Estimated by a model fitted to DFT

crystal	theory	remark	result
VTc(100) [Pm3̄m] covered by TaN(112̄0) [P6̄2m]	ML-estimated r2SCAN+rVV10	-	interface separation energy 5.41 J/m2
Sc₅Ge₃(101̄0) [P6₃/mcm] covered by Ti₂InN(0001) [P6₃/mmc]	ML-estimated r2SCAN+rVV10	-	interface separation energy 3.77 J/m2
Ir(111)/aluminium diboride-structured YB₂(101̄1) interface	ML-estimated r2SCAN+rVV10	this method has passed no lab check, and failed one on pairs that react	work of interfacial separation per unit area 4.17 J/m2
C2/m HgCdO2(11-1) on Cmcm DyCl3(001)	ML-estimated r2SCAN+rVV10	-	interface separation energy 0.33 J/m2
TaNi₂(110) [I4/mmm] covered by CuMnAs(001) [P4/nmm]	ML-estimated r2SCAN+rVV10	-	interface separation energy 3.89 J/m2
Al₄C₃(0001) [R3̄m] covered by Ba₃P₂O₈(0001) [R3̄m]	ML-estimated r2SCAN+rVV10	-	interface separation energy 0.53 J/m2
FeNi(001) [P4/mmm] covered by TaO₂(110) [P4₂/mnm]	ML-estimated r2SCAN+rVV10	-	interface separation energy 2.27 J/m2
K₂S(110) [Fm3̄m] covered by MgTe₂O₅(001) [Pbcn]	ML-estimated r2SCAN+rVV10	-	interface separation energy 0.83 J/m2